Estimates from a network trained on simulations for real and hypothetical materials (not simulated directly)

[ML-r²SCAN+rVV10] Cs₄LaCe₃S₈ (R-3m): splitting between the lowest CB and the next like-spin CB = 0.0 eV